Estimates from a network trained on simulations for possibly hypothetical materials (not first-principles results):

CuBSe$_{2}$ in I-42d, Co-for-Cu substitution
functional: ML-r²SCAN with HSE06 band edges
remark: further charges may be stable
(+/0) defect level above the top of the valence band: 0.74 eV

Co$_{5}$Ta$_{4}$As$_{5}$ in I-4, O-for-As substitution
functional: ML-r²SCAN with HSE06 band edges
remark: further charges may be stable
(+/0) defect level above the top of the valence band: 0.71 eV

Hg$_{3}$MgSe$_{4}$ in P-43m, Rh-for-Mg substitution
functional: ML-HSE06
remark: further charges may be stable
(+/0) defect level above the top of the valence band: 0.59 eV

BaAl4O7 in Pmn21, V on Al's site
functional: ML-r²SCAN with HSE06 band edges
remark: further charges may be stable
(+/0) defect level above the top of the valence band: 3.53 eV